Machine-learning estimates, not calculations

At the ML-estimated r²SCAN+rVV10 level, NbB(001) on a SrMg(110) substrate shows a work of separation of 1.88 J/m2.
According to ML-estimated r²SCAN+rVV10, Sr-ended SrMoO₃(001) covered by Sr(001) (remark: this method has passed no lab check, and failed one on pairs that react) has a work of separation of 0.68 J/m2.
According to ML-estimated r²SCAN+rVV10, LaScO₃(001) covered by Al₃Sc(111) (remark: this method failed a lab check: a work of adhesion's change between two substrates) has a work of separation of 1.37 J/m2.
At the ML-estimated r²SCAN+rVV10 level, ScNi₂(111) on an InAs(111)A substrate (remark: this method failed a lab check: work of separation) shows a work of separation of 2.44 J/m2.
At the ML-estimated r²SCAN+rVV10 level, zinc blende-structured BN(110) covered by TiAl(101) (remark: this method failed its lab check) shows a work of separation of 2.31 J/m2.
According to ML-estimated r²SCAN+rVV10, Co₂MnGa(110) on a Cs₂HgO₂(110) substrate (remark: this method failed a lab check: work of separation) has a work of separation of 1.35 J/m2.
According to ML-estimated r²SCAN+rVV10, ThSe(100) on a Nb₃B₂(110) substrate has a work of separation of 3.13 J/m2.
According to ML-estimated r²SCAN+rVV10, Fm-3m Ir(111) on P4/nmm LaCuOSe(102) (remark: this method failed a lab check: work of separation) has a work of separation of 1.86 J/m2.
At the ML-estimated r²SCAN+rVV10 level, RbErS₂(0001) on a Ga₂Te₅(100) substrate shows a work of separation of 0.34 J/m2.
According to ML-estimated r²SCAN+rVV10, Pt(111) on BaO(110) (rock salt structure) (remark: this method failed a lab check: a work of adhesion's change between two substrates) has a work of separation of 1.47 J/m2.
At the ML-estimated r²SCAN+rVV10 level, Ta₂GaC(0001) on a LuMg(110) substrate shows a work of separation of 3.47 J/m2.
According to ML-estimated r²SCAN+rVV10, Fm-3m ScB12(111) on P63/mmc Ta2AlC(0001) has a work of separation of 8.03 J/m2.
According to ML-estimated r²SCAN+rVV10, TaSi₂(0001) on a Ta(111) substrate has a work of separation of 4.87 J/m2.
According to ML-estimated r²SCAN+rVV10, NbRu(101) on a cubic CdS(110) substrate (remark: this method failed a lab check: work of separation) has a work of separation of 2.09 J/m2.
At the ML-estimated r²SCAN+rVV10 level, LaMg(110) on a MgO₂H₂(0001) substrate (remark: this method failed a lab check: work of separation) shows a work of separation of 0.69 J/m2.
According to ML-estimated r²SCAN+rVV10, InBi(102) on a Pt(111) substrate has a work of separation of 2.24 J/m2.
According to ML-estimated r²SCAN+rVV10, Sr₂TiO₄(001) on a GaAs(100) substrate has a work of separation of 1.18 J/m2.
At the ML-estimated r²SCAN+rVV10 level, Li₂CO₃(001) covered by Tl(0001) (remark: this method failed a lab check: a work of adhesion's change between two substrates) shows a work of separation of 0.36 J/m2.
At the ML-estimated r²SCAN+rVV10 level, P6/mmm AlB2(0001) on P6/mmm TaB2(10-11) shows a work of separation of 2.7 J/m2.
According to ML-estimated r²SCAN+rVV10, V₆C₅(0001) on a MgTiO₃(0001) substrate (remark: this method failed a lab check: work of separation) has a work of separation of 0.84 J/m2.
At the ML-estimated r²SCAN+rVV10 level, ZrB₁₂(111) on an InTe(111) substrate shows a work of separation of 1.55 J/m2.
According to ML-estimated r²SCAN+rVV10, Nb₂C(100) on a MgCN₂(011̄2) substrate (remark: this method failed a lab check: work of separation) has a work of separation of 1.31 J/m2.
At the ML-estimated r²SCAN+rVV10 level, RuSb₂(110) on a MgSb₂O₆(001) substrate shows a work of separation of 1.72 J/m2.
At the ML-estimated r²SCAN+rVV10 level, Cu(111) on a SnS(100) substrate (remark: this method failed a lab check: work of separation) shows a work of separation of 1.19 J/m2.